Surrogate-model predictions

According to surrogate r2SCAN+rVV10, a K (111)/YZn (111) stack has a work of separation of 0.87 J/m².
At the surrogate r2SCAN+rVV10 level, a BaSe (100)/GeSe (100) stack shows a work of separation of 0.52 J/m².
According to surrogate r2SCAN+rVV10, a NbGa3 (001)/Ti5Si3 (10-10) stack has a work of separation of 3.61 J/m².
According to surrogate r2SCAN+rVV10, a HgPo (100)/Cu3Ge (001) stack has a work of separation of 1.32 J/m².
At the surrogate r2SCAN+rVV10 level, Fddd TiGe2(010) on Pm-3m HfIr3(111) shows a work of separation of 3.89 J/m².
At the surrogate r2SCAN+rVV10 level, La (001) on an α-cristobalite-type SiO2 (101) substrate (remark: this method failed a lab check: a work of adhesion's change between two substrates) shows a work of separation of 0.26 J/m².
According to surrogate r2SCAN+rVV10, a MnGa (001)/YB12 (100) stack has a work of separation of 4.52 J/m².
At the surrogate r2SCAN+rVV10 level, P63/mmc Re(0001) on R-3m KNdS2(0001) (remark: this method failed a lab check: work of separation) shows a work of separation of 0.5 J/m².
According to surrogate r2SCAN+rVV10, a Nb (110)/Sr (0001) stack has a work of separation of 1.79 J/m².
According to surrogate r2SCAN+rVV10, P6/mmm TaB2(10-12) on Fm-3m BaF2(110) (remark: this method failed a lab check: work of separation) has a work of separation of 1.14 J/m².
At the surrogate r2SCAN+rVV10 level, Cmcm NbB(010) on P42/mnm SnO2(110) (remark: this method failed a lab check: work of separation) shows a work of separation of 3.46 J/m².
According to surrogate r2SCAN+rVV10, Fm-3m Au(110) on P6/mmm YSi2(10-11) has a work of separation of 2.24 J/m².
According to surrogate r2SCAN+rVV10, R-3m CdCl2(0001) on R-3m RbTmO2(10-14) has a work of separation of 0.35 J/m².
At the surrogate r2SCAN+rVV10 level, a ZrGe (010)/Nb3Al2C (100) stack shows a work of separation of 3.1 J/m².
At the surrogate r2SCAN+rVV10 level, a Rh (110)/KAuO2 (001) stack (remark: this method failed a lab check: work of separation) shows a work of separation of 0.46 J/m².
At the surrogate r2SCAN+rVV10 level, a RuO2 (100)/BaSrTi2O6 (100) [perovskite (110)] stack (remark: this method failed a lab check: work of separation) shows a work of separation of 2.1 J/m².
At the surrogate r2SCAN+rVV10 level, Pm-3m AuZn(110) on P63/mmc Ti3Al(10-10) shows a work of separation of 3.34 J/m².
At the surrogate r2SCAN+rVV10 level, Pm-3m LaMg(110) on Cmc21 Si2N2O(100) (remark: this method failed a lab check: work of separation) shows a work of separation of 3.59 J/m².
According to surrogate r2SCAN+rVV10, a Pt3Si (110)/AlInN2 (010) [wurtzite (10-10)] stack (remark: this method failed a lab check: work of separation) has a work of separation of 2.7 J/m².
According to surrogate r2SCAN+rVV10, a CoGa3 (001)/ZnTe (110) stack (remark: this method failed a lab check: work of separation) has a work of separation of 1.07 J/m².
At the surrogate r2SCAN+rVV10 level, P63/mmc Hf(0001) on I-4 Zr3Te(110) shows a work of separation of 3.83 J/m².
According to surrogate r2SCAN+rVV10, Ti (0001) on an YSi (010) substrate (remark: this method has passed no lab check, and failed one on pairs that react) has a work of separation of 2.46 J/m².
According to surrogate r2SCAN+rVV10, a KBrO3 (11-20)/NaNO3 (10-14) stack has a work of separation of 0.37 J/m².
At the surrogate r2SCAN+rVV10 level, an YB4 (110)/TiSi2 (010) [Fddd] stack shows a work of separation of 2.77 J/m².
At the surrogate r2SCAN+rVV10 level, a ThS2 (001)/SrF2 (111) stack shows a work of separation of 0.89 J/m².
At the surrogate r2SCAN+rVV10 level, Ibam SiS2(010) on I4/mmm SnF4(001) shows a work of separation of 0.23 J/m².
At the surrogate r2SCAN+rVV10 level, a RuO2 (110)/MnPt (001) stack shows a work of separation of 3.71 J/m².
At the surrogate r2SCAN+rVV10 level, an In (101)/SrHBr (001) stack (remark: this method failed a lab check: work of separation) shows a work of separation of 0.24 J/m².
At the surrogate r2SCAN+rVV10 level, a Ti2O (01-11)/Sn2S3 (001) stack (remark: this method failed a lab check: work of separation) shows a work of separation of 2.41 J/m².
According to surrogate r2SCAN+rVV10, a MgSiN2 (010)/B6P (10-11) stack has a work of separation of 2.35 J/m².
According to surrogate r2SCAN+rVV10, a CdTe (111)B/CaMg2N2 (0001) stack has a work of separation of 0.8 J/m².
At the surrogate r2SCAN+rVV10 level, a Tb (0001)/Ir3Si4 (100) stack shows a work of separation of 4.06 J/m².